Machine-learning estimates for materials that may not exist (not first-principles results)

We ran ML-r²SCAN+rVV10 with HSE06 band edges on the Sn(100)–monolayer GaTe interface (remark: this method failed a lab check) and found that its Schottky barrier Φ_n is 0.6 eV.
When the Ta2Se–monolayer MoS2 interface is calculated with ML-r²SCAN+rVV10 with HSE06 band edges (remark: this method failed a lab check), the Schottky barrier Φ_n is 0.1 eV.